Estimates, from a fitted model

# ML-estimated Debye temperature [K]; ML-estimated highest Γ-point phonon frequency [cm^-1]
hexagonal V6LuSi6 (P6/mmm) 628 487
CrKO3 283 938
TaEu2 147 134
PtN1.8C0.2 353 1627
Ga0.7Ge0.3 290 237
Ni0.6Kr0.4 261 274
W0.4Mo0.6B4.2 849 989
Ag6Ca2Sb5 165 180
V0.4Ta0.6 257 295
Ho12AlPt7 193 225
PtHoGe3 262 254
Re4EuO2 276 451
Pb3PdLa5 157 144
MgC6 691 1553
WTiZr 249 264
NiAs3 328 292
MnScC2 705 840
Nb5In3.96Sn0.04Ni4 318 261
Au0.14Pt0.86Te2 (P-3m1) 198 175
tetragonal Bi5In4Zn5 (P4nc) 141 160
BiBa2 141 111
TiGa2Rh 364 280
Be0.4Sr1.6SiS4 300 652
V2BaO8S 363 1211